| Compound | Functional | Remark | Electron Schottky barrier [eV] |
|---|---|---|---|
| DyH2 (111) deposited on KZnF3 (100) | ML-r2SCAN+rVV10 with HSE06 band edges | this method failed a lab check; 4f levels left out | 0.87 |
| Cu (100) deposited on YF3 (010) | ML-r2SCAN+rVV10 with HSE06 band edges | this method failed a lab check | 3.52 |
| Fm-3m LaH2(110) on P-3m1 MgI2(0001) | ML-r2SCAN+rVV10 with HSE06 band edges | this method failed a lab check | -0.06 |
| ZrSi2 (010) deposited on Cu3NbS4 (110) | ML-r2SCAN+rVV10 with HSE06 band edges | this method failed a lab check | 0.87 |
| CuAl (001) deposited on Cu2CdSiSe4 (010) | ML-r2SCAN+rVV10 with HSE06 band edges | this method failed a lab check | 0.43 |
| I4/mmm In(110) on R-3m KErTe2(11-20), fit 4 | ML-r2SCAN+rVV10 with HSE06 band edges | this method failed a lab check; 4f levels left out | 0.71 |
| NiAl (110) deposited on GeS2 (001) | ML-r2SCAN+rVV10 with HSE06 band edges | this method failed a lab check | 1.32 |
| Fm-3m HoAs(100) on P-3m1 ZrS2(0001) | ML-r2SCAN+rVV10 with HSE06 band edges | this method failed a lab check; 4f levels left out | 0.22 |
| WN (10-10) deposited on Ca3WO6 (001) | ML-r2SCAN+rVV10 with HSE06 band edges | this method failed a lab check | 0.88 |
| TiSi2 (111) [Fddd] deposited on Ag4SiO4 (110) | ML-r2SCAN+rVV10 with HSE06 band edges | this method failed a lab check | 0.43 |
| Fm-3m YSe(100) on P-62m CaP(10-10) | ML-r2SCAN+rVV10 with HSE06 band edges | this method failed a lab check | 0.21 |
| Pm-3m Ti3InN(110) on R3c BiAlO3(11-20) | ML-r2SCAN+rVV10 with HSE06 band edges | this method failed a lab check | 0.76 |
| Al (111) deposited on CaPtO3 (001) | ML-r2SCAN+rVV10 with HSE06 band edges | this method failed a lab check | 1.47 |
| Ni3B (001) deposited on orthorhombic BaTiO3 (100) | ML-r2SCAN+rVV10 with HSE06 band edges | this method failed a lab check | 0.44 |
| Im-3m Cr(110) on Pnma SrGd2O4(001) | ML-r2SCAN+rVV10 with HSE06 band edges | this method failed a lab check; 4f levels left out | 1.30 |
| LaRh2 (110) deposited on Mg3P2 (110) | ML-r2SCAN+rVV10 with HSE06 band edges | this method failed a lab check | 0.53 |
| ThSe (100) deposited on CdAs2O6 (10-10), coincidence cell 2 | ML-r2SCAN+rVV10 with HSE06 band edges | this method failed a lab check | 0.10 |
| Ti5Al2C3 (0001) deposited on Ge2As2Te5 (0001) | ML-r2SCAN+rVV10 with HSE06 band edges | this method failed a lab check | -0.10 |
| ScRh3 (100) deposited on Cu2CdGeTe4 (001) | ML-r2SCAN+rVV10 with HSE06 band edges | this method failed a lab check | 0.33 |
| TaAs2 (100) deposited on BaO2H2 (10-1) | ML-r2SCAN+rVV10 with HSE06 band edges | this method failed a lab check | 2.84 |
| MoP (0001) deposited on MgO (100) | ML-r2SCAN+rVV10 with HSE06 band edges | this method failed a lab check | 2.49 |
| CuAl2 (101) deposited on rhombohedral InSe (0001) | ML-r2SCAN+rVV10 with HSE06 band edges | this method failed a lab check | -0.16 |
| P63/mmc AuSn(10-11) on Pca21 ZrO2(110), fit 2 | ML-r2SCAN+rVV10 with HSE06 band edges | this method failed a lab check | 1.91 |
| Im-3m Ta(100) on Pm-3m Mg3NF3(100) | ML-r2SCAN+rVV10 with HSE06 band edges | this method failed a lab check | 1.63 |